Estimates only: a machine-learned model predicted what each named method would give, and no value below is a calculation or measurement. Some random noise has been added.

At the estimated DFT-r2SCAN level, the dopant segregation energy for an interface between Gd3Si5 and Ge (111) containing Si on the Ge sublattice (remark: an idealized interface) is about 0.23 eV.
The table lists the estimated DFT-r2SCAN energy of segregation (dopant at the optimal interface site minus dopant in the semiconductor) for one Pt atom in an interstitial position at the Pt/Si (001) interface (remark: an idealized interface) as -2.2 eV.
We report the estimated DFT-r2SCAN dopant segregation energy for the Ta/Ge (001) interface with one N atom in place of a host Ge atom (remark: an idealized interface) as -4.5 eV.
For substitutional Sb at the buried interface of Ir2Si (Co2Si type)-covered Si (111) (remark: an idealized interface), the energy of segregation (dopant at the optimal interface site minus dopant in the semiconductor) expected from estimated DFT-r2SCAN is -1.0 eV.
Modelling NiB on Ge (110) with one Zr atom in an interstitial position at the interface (remark: an idealized interface) with estimated DFT-r2SCAN, one finds that the solute segregation energy (energy with the dopant at its preferred interface site less that with it in the semiconductor) is -2.93 eV.
For one Mo atom in an interstitial position at the boundary between Si (111) and a film of Hf3Si2 (U3Si2 type) (remark: an idealized interface), estimated DFT-r2SCAN gives the interfacial dopant segregation energy as -2.8 eV.
Result for interstitial Li at the interface between a-SiO2 and Si (001) (remark: an idealized interface; a learned potential made the glass), estimated DFT-r2SCAN level, interfacial segregation energy: about -1.9 eV.
